Estimates for ideal, clean interfaces

estimated r2SCAN+rVV10 predicts that WB$_{2}$(0001)/NiSi$_{2}$(111) has a work of separation of 3.94 J/m². estimated r2SCAN+rVV10 predicts that Ti$_{3}$InN(111)/InP(110) (remark: this method failed a lab check: work of separation) has a work of separation of 2.35 J/m². estimated r2SCAN+rVV10 gives WB(112)/β-MoTe$_{2}$(001) a work of separation of 1.02 J/m². estimated r2SCAN+rVV10 gives Pt$_{2}$Si$_{3}$(0001)/MgSe(100) (remark: this method failed a lab check: work of separation) a work of separation of 0.85 J/m². estimated r2SCAN+rVV10 gives α-W(110)/hexagonal BN(0001) (remark: this method failed a lab check: work of separation) a work of separation of 0.96 J/m². estimated r2SCAN+rVV10 predicts that Mg(0001) on HfO2(101) (tetragonal zirconia structure) (remark: this method failed a lab check: a work of adhesion's change between two substrates) has a work of separation of 0.64 J/m². estimated r2SCAN+rVV10 gives Cu(111)/ZnTe(110) (remark: this method failed a lab check: work of separation) a work of separation of 1.15 J/m². estimated r2SCAN+rVV10 predicts that ZrW$_{2}$(110)/LaRhO$_{3}$(100) (remark: this method failed a lab check: work of separation) has a work of separation of 4.94 J/m². estimated r2SCAN+rVV10 gives TmMg(110)/HfRu(100) a work of separation of 4.05 J/m². estimated r2SCAN+rVV10 predicts that Ir(111)/LaPb$_{3}$(100) has a work of separation of 3.21 J/m². estimated r2SCAN+rVV10 gives the Pt$_{3}$Sn(111)/CaO(110) interface (remark: this method failed a lab check: a work of adhesion's change between two substrates) a work of separation of 1.88 J/m². estimated r2SCAN+rVV10 predicts that TaB$_{2}$(10$\bar{1}$1)/Os(10$\bar{1}$0) has a work of separation of 4.92 J/m². estimated r2SCAN+rVV10 predicts that hexagonal CdSe(11$\bar{2}$0)/CaWO$_{4}$(001) has a work of separation of 0.54 J/m². estimated r2SCAN+rVV10 gives Tl(0001) on CaZrO3(001) (orthorhombic perovskite structure) (remark: this method failed a lab check: a work of adhesion's change between two substrates) a work of separation of 0.52 J/m². estimated r2SCAN+rVV10 predicts that P-1 Te3SeO8(001) on F-43m AlAs(110) has a work of separation of 0.53 J/m². estimated r2SCAN+rVV10 predicts that Pb(100)/hexagonal GaN(10$\bar{1}$0) (remark: this method failed a lab check: work of separation) has a work of separation of 0.95 J/m². estimated r2SCAN+rVV10 predicts that CoSi(100)/ZnP$_{2}$(001) (remark: this method failed a lab check: work of separation) has a work of separation of 1.49 J/m². estimated r2SCAN+rVV10 predicts that NiSi(001)/ErSb(100) has a work of separation of 1.62 J/m². estimated r2SCAN+rVV10 gives YGe$_{3}$(010)/YPd$_{3}$(100) a work of separation of 3.45 J/m². estimated r2SCAN+rVV10 predicts that Fm-3m TiC(100) on Pm-3m CsPbBr3(100) (remark: this method failed a lab check: work of separation) has a work of separation of 0.59 J/m². estimated r2SCAN+rVV10 gives BiFeO$_{3}$(11$\bar{2}$0)/NaTmS$_{2}$(10$\bar{1}$4) a work of separation of 1.08 J/m². estimated r2SCAN+rVV10 gives RuAl(111)/Hf(10$\bar{1}$1) a work of separation of 5.42 J/m². estimated r2SCAN+rVV10 predicts that SiC(110) (F$\bar{4}$3m)/GaSb(110) has a work of separation of 1.84 J/m². estimated r2SCAN+rVV10 gives Pm-3m Ti3AlC(100) on P42/mnm TaO2(100) a work of separation of 2.46 J/m².